Estimated by a model fitted to DFT

compound & symmetry & system & functional & result \\
\hline
4H-SiC & - & Bi-on-Si substitution paired with a vanadium-on-Si substitution & ML-DFT-HSE06 & association energy for neutral defects (positive = bound) 1.3 eV \\
Al2O3 & C2/m & W migration by the vacancy mechanism, θ-phase, on Al's site, paired with a vacancy of Al, charge -2 & ML-HSE06 & kinetic barrier to long-range diffusion 3.12 eV \\